# Surrogate-model predictions for possibly hypothetical materials (not calculations)

ML-r2SCAN meta-GGA predicts that K2PtSeO6 (Cmce, orthorhombic) has a highest LO phonon frequency at Γ of 844 1/cm.
ML-r²SCAN+U gives VInBi4O10 (Cc, monoclinic) (at 300 K) a median lifetime of heat-carrying phonons of 6 ps.